Ag2MnSnTe4 (space group #31) by ML-r²SCAN+rVV10 → estimated band gap Eg 0.53 eV
Nb3Ru4Al8 (space group #225) by ML-r²SCAN → estimated band gap Eg 0.00 eV
Li3Mg2TaO6 (space group C2/m) by ML-r²SCAN → estimated band gap Eg 4.94 eV
VO(AsO4) (space group #85) by ML-r²SCAN+U → estimated band gap Eg 2.46 eV
Sc2Pd3AgIn4 (space group #115) by ML-r²SCAN → estimated band gap Eg 0.00 eV
Ta2VB6 (space group #191) by ML-PBEsol → estimated band gap Eg 0.00 eV
RbRaAsO4 (space group #62) by ML-r²SCAN → estimated band gap Eg 4.62 eV
Nd2CBr2 (space group #166) by ML-rev-vdW-DF2 (remark: 4f levels left out) → estimated band gap Eg 0.57 eV
ordered Sn0.75Ge0.25Se (space group #26) by ML-r²SCAN+rVV10 → estimated band gap Eg 0.84 eV
ordered Mg0.75Hg0.25Se (space group #215) by ML-r²SCAN → estimated band gap Eg 1.85 eV
Ce3Hf6MnO19 (space group #12) by ML-r²SCAN+rVV10 → estimated band gap Eg 0.57 eV
Sm4ZrO3 (space group #139) by ML-r²SCAN (remark: 4f levels left out) → estimated band gap Eg 0.00 eV